Predictions of a model fitted to DFT for possibly hypothetical materials

With ML-HSE, we obtain for orthorhombic caesium calcium bromide (001) (Pnma, No. 62) (from the bulk band edges) a valence band maximum below the vacuum level of 7.66 eV.
With ML-HSE, we obtain for monoclinic La2SbCuS5 (31-2) (C2/m, No. 12) (from the bulk band edges) a valence band maximum below the vacuum level of 5.29 eV.